# Approximate values from a learned model for real and hypothetical materials

Formula	Symmetry	System	Method	Remark	Result
Ba2ScInO5	Ima2	-	ML-DFT (r2SCAN)	-	formation energy -2.9 eV/atom
Fm-3m LuS(100)/Pmn21 Cu2ZnSiS4(010) interface	-	-	ML-r2SCAN+rVV10	this method failed a lab check	work of separation 0.9 J/m²
Ta3Ni8Cr	R3m	Ni diffusion via vacancies, path: the easiest	ML-r2SCAN on a learned potential's paths	-	migration barrier 1.2 eV
Ra4LiSc4Cu2O10	P31m	-	ML-DFT (r2SCAN)	-	shear modulus 44 GPa
GaN/Hf0.5Ti0.5S1.45N0.36 interface	-	-	ML-r2SCAN with hybrid band edges	a learned potential made the glass; this method failed a lab check	electron barrier 0.5 eV
CaAs8	R3	-	ML-hybrid DFT (HSE06)	-	predicted band gap 1.2 eV
Nb2ZnPtSb2	I-42d	-	ML-DFT (r2SCAN)	-	hole mass 0.8 m_e
GeSc14Pd	Cmmm	-	ML-DFT (r2SCAN)	-	predicted band gap 0.0 eV
melt-quenched amorphous Te-As-Si-Ge (20 at.% As, 13 at.% Si and 7 at.% Ge, balance Te)	-	-	an ML model of a learned potential	-	density 4.9 g/cm³
HfTe2/monolayer PtTe2 junction	-	-	ML-r2SCAN+rVV10 with HSE06 band edges	this method failed a lab check	electron barrier 0.8 eV
GaAs(110)–IrTe2 interface	-	-	ML-r2SCAN with HSE06 band edges	this method failed a lab check	electron barrier 0.8 eV
MgTc	Cmme	-	ML-DFT (r2SCAN)	-	plasma frequency 4.5 eV
MoSi2(110)/monolayer MoTe2 junction	-	-	ML-r2SCAN+rVV10	-	unrelaxed work of separation 0.9 J/m²
P-31c Ti6O(0001) on F-43m InP(110)	-	-	ML-r2SCAN+rVV10 with HSE06 band edges	this method failed a lab check	electron barrier 0.3 eV
Na2Er2B2SO10	P21/c	-	ML-DFT (r2SCAN)	-	shear modulus 50 GPa
CaRu2Zn3	P6/mmm	zinc–calcium anti-site defect pair, charge: 0	ML-DFT (r2SCAN)	-	energy to exchange two nearby atoms 1.8 eV